| formula | symmetry | case | theory | surface energy [J/m2] |
|---|---|---|---|---|
| warwickite-type MgGaO(BO3) | - | (011) slab | ML-r²SCAN | 1.17 |
| Ra2TmInSe5 | #36 | (100) slab | ML-r²SCAN | 0.62 |
| Sr8Mg3InIr9Pt3 | #139 | (001) slab | ML-r2SCAN+rVV10 | 0.47 |
| PrPd2Ga | #62 | (101) slab | ML-r²SCAN | 1.12 |
| Zr2N2Po | I4/mmm | (001) surface | ML-r²SCAN | 0.51 |
| NaIn6Sb6 | #166 | (01-12) slab | ML-r2SCAN+rVV10 | 0.50 |
| Ho2Y2Bi3 | #12 | (001) slab | ML-r²SCAN | 0.79 |
| K2MgRh2O6 | #148 | (10-11) slab | ML-r²SCAN | 0.85 |